Estimates for ideal, clean interfaces

ML-estimated r²SCAN+rVV10 predicts that tetragonal Ta4N5(100) on cubic BaZrO3(100) (remark: this method failed a lab check: work of separation) has a W_sep of 1.6 J m⁻².

ML-estimated r²SCAN+rVV10 predicts that orthorhombic Rh2S3(001) on cubic BaF2(110) has a W_sep of 0.55 J m⁻².

ML-estimated r²SCAN+rVV10 gives CsCl-type TbZn(110) on C15 ScNi2(100) a W_sep of 2.91 J m⁻².

ML-estimated r²SCAN+rVV10 predicts that Imm2 Cu2GeTe3(010) on R-3m Ba3Nb2O8(0001) (remark: this method failed a lab check: work of separation) has a W_sep of 0.34 J m⁻².

ML-estimated r²SCAN+rVV10 gives Heusler Co2FeSi(100) on β-Mo2N(001) a W_sep of 4.1 J m⁻².

ML-estimated r²SCAN+rVV10 gives orthorhombic RuB2(001) on PbFCl-type LaSF(001) (remark: this method failed a lab check: work of separation) a W_sep of 1.5 J m⁻².

ML-estimated r²SCAN+rVV10 gives cubic Ca(100) on monoclinic Ni3Sn4(100) a W_sep of 2.27 J m⁻².

ML-estimated r²SCAN+rVV10 predicts that fcc Rh(110) on tetragonal YSi2(101) has a W_sep of 5.36 J m⁻².

ML-estimated r²SCAN+rVV10 predicts that rhombohedral Pd20Te7(11-20) on tetragonal MoO2(100) has a W_sep of 0.89 J m⁻².

ML-estimated r²SCAN+rVV10 predicts that Ni(111) bonded to Sr-ended SrMoO3(001) (remark: this method has passed no lab check, and failed one on pairs that react) has a W_sep of 1.51 J m⁻².

ML-estimated r²SCAN+rVV10 gives tetragonal ZrH2(101) on fcc Ag(111) a W_sep of 1.83 J m⁻².

ML-estimated r²SCAN+rVV10 predicts that hexagonal BaAgP(11-20) on cubic InSb(111)A has a W_sep of 1.01 J m⁻².

ML-estimated r²SCAN+rVV10 gives Im-3m Cr(110) on P-3m1 CaZn2P2(10-11) (remark: this method failed a lab check: work of separation) a W_sep of 2.19 J m⁻².

ML-estimated r²SCAN+rVV10 predicts that tetragonal WSi2(001) on cubic GaSb(100) (remark: this method failed a lab check: work of separation) has a W_sep of 1.76 J m⁻².

ML-estimated r²SCAN+rVV10 gives orthorhombic Pd3B(001) on trigonal Te(10-10) (remark: this method failed a lab check: work of separation) a W_sep of 1.44 J m⁻².

ML-estimated r²SCAN+rVV10 predicts that tetragonal MnAl(001) on perovskite GdScO3(110) (remark: this method failed a lab check: work of separation) has a W_sep of 1.64 J m⁻².

ML-estimated r²SCAN+rVV10 gives Sr(111) on B-ended MoB2(0001) (rhombohedral MoB2 structure) (remark: this method has passed no lab check, and failed one on pairs that react) a W_sep of 2.92 J m⁻².

ML-estimated r²SCAN+rVV10 predicts that cubic ZnGa2O4(100) on cubic TiPtGe(100) has a W_sep of 2.89 J m⁻².

ML-estimated r²SCAN+rVV10 gives bcc Cs(110) on cubic CdF2(110) (remark: this method failed a lab check: work of separation) a W_sep of 1.17 J m⁻².

ML-estimated r²SCAN+rVV10 gives cubic LaRu2(110) on hexagonal Hf5Si3(10-10) a W_sep of 5.13 J m⁻².

ML-estimated r²SCAN+rVV10 predicts that B2 YAg(110) on orthorhombic ZnSiN2(010) (remark: this method failed a lab check: work of separation) has a W_sep of 2.23 J m⁻².

ML-estimated r²SCAN+rVV10 predicts that rhombohedral Ba3Nb2O8(01-12) on orthorhombic LaInO3(100) has a W_sep of 1.26 J m⁻².

ML-estimated r²SCAN+rVV10 gives Pm-3m ThTe(111) on P4/mmm MnPt(110) a W_sep of 2.79 J m⁻².

ML-estimated r²SCAN+rVV10 gives tetragonal HgCdTe2(112) [zincblende (110)] on orthorhombic OsAs2(101) a W_sep of 1.06 J m⁻².

ML-estimated r²SCAN+rVV10 predicts that I41/amd TbVO4(100) on P-3m1 Tm2O2S(0001) has a W_sep of 1.16 J m⁻².

ML-estimated r²SCAN+rVV10 predicts that tetragonal Cs2HgO2(001) on rock-salt KI(100) has a W_sep of 0.16 J m⁻².

ML-estimated r²SCAN+rVV10 predicts that I4/mmm TaNi2(112) on Fm-3m LiCl(100) (remark: this method failed a lab check: work of separation) has a W_sep of 0.63 J m⁻².

ML-estimated r²SCAN+rVV10 predicts that hexagonal Be(10-11) on tetragonal Mo2B(211) has a W_sep of 4.42 J m⁻².

ML-estimated r²SCAN+rVV10 gives Fd-3m LiGa(100) on P4/mmm TiAlN2(110) [rock salt (100)] a W_sep of 1.29 J m⁻².

ML-estimated r²SCAN+rVV10 predicts that fcc Au(111) on tetragonal BaS3(101) (remark: this method failed a lab check: work of separation) has a W_sep of 0.86 J m⁻².

ML-estimated r²SCAN+rVV10 gives monoclinic TaS3(10-2) on tetragonal LiOH(001) (remark: this method failed a lab check: work of separation) a W_sep of 0.19 J m⁻².

ML-estimated r²SCAN+rVV10 gives Tl(0001) bonded to rutile-structured TiO2(110) (remark: this method failed a lab check: a work of adhesion's change between two substrates) a W_sep of 0.83 J m⁻².